Estimates, from a fitted model

# ML-estimated lattice parameter a [nm]; ML-estimated Debye temperature Θ_D [kelvins]; ML-estimated mean atomic volume [Å³]; ML-estimated polycrystalline bulk modulus [GPa]
Er3Mg0.5SiSe0.25S6.75 (P63) 1.001 300 21 75
MgPtTeO6 (P-31c) 0.4887 433 11.3 135
ErCuRu2 (P4/nmm) 0.4354 273 15.9 160
Fe1.01Te0.07Se0.93 (P4/nmm) 0.3884 206 19.7 32.2
In4C3 (R3m) 0.3891 314 17.0 101
Ir0.56Sn0.44O2 (P42/mnm) 0.4881 462 11.3 249
ClEr2NdO4 (P4/mmm) 0.4200 324 16.2 94
CaBi (Fm-3m) 0.5126 165 32 36.5
KBiF4 (I41/a) 0.5510 240 16.6 39.7
Fe6B5O15F3 (P63/m) 0.718 558 10.2 122
CsGdTe4 (P4/nbm) 0.717 160 37 27.6
Rb2TaF6 (P-3m1) 0.6115 213 17.2 24.3
CuCo2Te3.7O0.3 (Fd-3m) 1.006 206 21 84
Zr3Nb2Si4 (P63/mmc) 0.639 465 17.0 155
Co3.4Fe0.6N (Pm-3m) 0.3703 401 10.4 197
Y0.31Sm0.69S (Fm-3m) 0.5635 274 22 75
KMnCrF6 (P42/mnm) 0.813 370 14.1 61
MoHF6 (R-3) 0.5735 222 14.0 8.2
RhSi3Y (I4mm) 0.4122 399 16.7 127
Be3Al1.84Cr0.16Ge6O18 (P6/mcc) 0.913 610 12.3 159
Ca2ZnCu2Se2O2 (I4/mmm) 0.3981 287 15.8 75
P2Pt2GeSb (I-42d) 0.641 328 18.2 163
As12CeSb4 (Im-3) 0.831 255 24 56
CeZnCo0.2Pb0.8 (P63/mmc) 0.5931 214 24 64
Eu3Sr2P7 (P-62m) 0.824 270 24 51
Cu9.542Pt0.0221Pd0.4199Sn3.016 (P63/m) 0.801 296 14.1 117
YbCoCu (Fd-3m) 0.690 223 16.3 95
K4MnN2 (I41/amd) 0.5522 233 25 27.8
Zn2H8Se3N2O12 (P213) 0.929 322 10.7 31.7
CeZn0.18Mn1.62As2 (I4/mmm) 0.4341 267 21 63
CCe (Fm-3m) 0.5387 296 18.7 92
GdNi10V2 (I4/mmm) 0.5603 405 12.4 180